Formula  Symmetry  Case  Method  Remark  Result
MgGeAs$_2$(001) deposited on cubic CdS(100)  -  -  ML-r2SCAN+rVV10  this method failed a lab check  separation work 2.00 J/m²
triclinic Cr$_2$F$_{12}$Mo  No. 2  -  ML-r2SCAN+U+rVV10 and HSE06  -  static relative permittivity 5.62
amorphous Be0.5B0.5O1.07N0.12 on GaN  -  -  ML-r2SCAN with hybrid band edges  a learned potential made the glass; this method failed a lab check  CBO (Be$_{0.5}$B$_{0.5}$O$_{1.07}$N$_{0.12}$ minus GaN) 3.87 eV
hexagonal CoIn$_3$La$_8$  No. 186  -  ML-r2SCAN meta-GGA  -  formation energy -0.39 eV atom⁻¹
face-centered cubic Rh  -  dilute Si dopant  ML-r2SCAN meta-GGA  -  heat of solution with respect to the pure elemental solute -1.57 eV
P41212 SiO2(001) on Pm-3m PbTiO3(100)  -  -  ML-r2SCAN+rVV10  this method failed a lab check  separation work 2.17 J/m²
Pr$_2$GeBr$_2$  P$\bar{3}$m1  -  ML-r2SCAN+rVV10  -  formation energy -1.68 eV atom⁻¹
cubic Ba$_3$N$_4$ORa$_2$Rh  No. 221  -  ML-DFT (PBEsol)  -  predicted energy gap 0.00 eV
tetragonal ordered Hf$_{0.5}$Ti$_{1.5}$MnSbC$_2$  No. 123  -  ML-r2SCAN meta-GGA  -  incompressibility 122 GPa
tetragonal Rb$_2$SnTe$_5$  No. 140  (110)-oriented surface, from the bulk band edges  ML-r2SCAN+rVV10  -  E$_{vac}$ − E$_{VBM}$ 3.18 eV
triclinic O$_6$SrTmVZn  No. 1  at 300 K  ML-r2SCAN meta-GGA  -  κ$_L$ (isotopically pure) 2.40 W/(m·K)
L12 Al$_3$Nb  -  (111)-oriented surface  ML-RPBE  -  E$_{ads}$(S) from RPBE -1.49 eV
monoclinic CaCuO$_5$Te  No. 15  -  ML-HSE06 hybrid DFT  -  predicted energy gap 3.38 eV
tetragonal Ba$_3$Cu$_5$In$_3$MgS$_{13}$Sn  No. 121  Mg-on-Cu antisite defect, in the growth that favours it most  ML-r2SCAN with HSE06 band edges  further charges may be stable  formation energy for E$_F$ in the middle of the band gap 0.44 eV
MoY/a-Al$_2$O$_3$ gate stack, with 7 interfacial O atoms per nm²  -  -  ML-r2SCAN meta-GGA  a learned potential made the glass; this method failed a lab check  effective metal work function 3.18 eV
orthorhombic Mo$_2$O$_8$SmTl  No. 60  -  ML-r2SCAN meta-GGA  -  static relative permittivity 13.0
cubic CoIn$_4$NP$_6$Si$_3$  No. 215  -  ML-r2SCAN meta-GGA  -  average linear thermal expansion coefficient at 300 K 5.8 ppm/K
hexagonal DyOs$_2$  No. 194  -  ML-r2SCAN meta-GGA  -  G 48.9 GPa
orthorhombic O$_3$SeSmYZn  No. 19  -  ML-HSE06 hybrid DFT  4f levels left out  predicted energy gap 3.64 eV
amorphous In60Mg21Ge13Zn6 oxide  -  -  ML-r2SCAN meta-GGA  a learned potential made the glass  dielectric constant κ (static) 13.9
monoclinic O$_5$PV  No. 12  -  ML-HSE06 hybrid DFT  -  electronic contribution to the dielectric constant 3.91
Ni$_2$Si(001) on a BaO(100) substrate  -  -  ML-r2SCAN+rVV10 with HSE06 band edges  this method failed a lab check  Schottky barrier Φ$_n$ 0.48 eV
PbSnO3/LaScO3 on Sr0.5Pb0.5HfO3(001)  -  -  an ML model of a dielectric-dependent hybrid + spin-orbit coupling  this method failed a lab check  conduction band offset ΔE$_c$ (positive if lower in PbSnO$_3$) 2.58 eV
amorphous B36Si25Zr20Al19 oxide  -  -  ML-r2SCAN+rVV10  a learned potential made the glass  material density 2.95 g cm⁻³
hexagonal Mg$_3$SSe$_2$  No. 194  (10$\bar{1}$0)-oriented surface  ML-r2SCAN+rVV10  -  E$_{vac}$ − E$_{VBM}$ 5.90 eV
Hf$_3$Si$_2$(100) deposited on SrBi$_2$O$_4$(100)  -  -  ML-r2SCAN+rVV10  this method failed a lab check  separation work 1.82 J/m²
Al(110) contact to monolayer Bi$_2$Se$_3$  -  -  ML-r2SCAN+rVV10 with HSE06 band edges  this method failed a lab check  Schottky barrier Φ$_n$ -0.85 eV
amorphous Nb$_{0.9}$Al$_{0.1}$O$_{2.4}$  -  -  ML-r2SCAN+rVV10  a learned potential made the glass  Young's modulus E 66 GPa
monoclinic CrF$_6$Na$_3$  No. 6  -  ML-r2SCAN meta-GGA  -  incompressibility 48.2 GPa
cubic perovskite-type KMgF$_3$(110)–Fe(110) interface  -  -  ML-r2SCAN+rVV10  this method failed a lab check  ideal work of separation (W$_{sep}$) 0.76 J/m²
CrIr/a-SiO$_2$ gate stack  -  -  ML-r2SCAN meta-GGA  a learned potential made the glass  unrelaxed W$_{sep}$ 1.14 J/m²
hexagonal Ga$_3$Mg$_3$Si$_2$Zn  No. 189  -  ML-r2SCAN meta-GGA  -  incompressibility 70 GPa